# A fitted model's guesses (not simulated directly)

Na2Se (space group #164), (0001) slab
functional: ML-r²SCAN+rVV10
ionization energy: 3.77 eV

GdNi4Ga6 (space group #187), (20-21) slab
functional: ML-BEEF-vdW, on RPBE's structures
adsorption energy of CO by BEEF-vdW: -1.56 eV

MnGa2Se3S (space group P1)
functional: ML-r²SCAN+rVV10 and PBEsol+U
electronic permittivity: 6.87

Li2V4O11 (space group P-1), (2-10) surface
functional: ML-r²SCAN+U
surface energy: 0.37 J/m²

Co3NiPt2 (space group Cmmm), (061) surface
functional: ML-r2SCAN
work function: 4.95 eV

CdInPTe (space group R3m)
functional: ML-r²SCAN+rVV10
bulk modulus: 54 GPa

Ca3Y14O24 (space group #8)
functional: ML-r2SCAN
hole mass: 5.6 m_e

amorphous Se47Sb35Si11Ge7
functional: an ML model of a learned potential
density: 4.68 g/cm³

solid solution of thallium in silver at a temperature of 450 K
functional: ML-r2SCAN
free energy of segregation to grain boundaries: -0.27 eV

Au(111) on LaInO3(010) (orthorhombic perovskite structure)
functional: ML-r²SCAN+rVV10
remark: this method failed a lab check
work of separation: 1.47 J/m²

amorphous Hf56Ge27Al17 oxide
functional: ML-r²SCAN+rVV10
remark: a learned potential made the glass
Young's modulus: 126 GPa

Mg5Zn8Ga4Ir3Au3 (space group P21/c)
functional: ML-r2SCAN
plasma frequency: 3.74 eV